Estimates, from a fitted model

For each compound: ML-estimated Debye temperature [kelvins]; ML-estimated thermal conductivity [W/mK]
Ni0.99Fe0.01P3 (Im-3): 527, 12.7
ZrSb: 300, 10.4
Hf3Re2Si3: 357, 13.1
Sr3Ir8Sn4: 213, 13.3
GeAlAu2: 149, 25.1
ZrSe1.8S0.2: 224, 3.99
EuNb9CuBi4: 242, 4.33
Gd2TiO5: 422, 3.27
ZrC2: 640, 33.1
SrIr0.92Mo0.08O3: 334, 2.33
GeSb4S7: 229, 1.07
SrNi13: 409, 47.8
V0.32Ta0.68: 258, 22.9
Ge0.728Sn0.182Se2: 180, 1.40
HfPt2Sn (Fm-3m): 182, 11.8
NaAl0.98Ga0.02Ge: 277, 2.93
Ta8Te9 (R-3m): 176, 4.41
EuFe2Ge2: 292, 6.8
Ba2Mn2CuAs2O2: 259, 2.08
EuPt2Sn2: 175, 18.5
ZrH12: 318, 3.50
Eu0.61Ca0.39Pd3: 245, 22.4
Sn7Hf3: 267, 19.2
Li4GePt3: 247, 24.3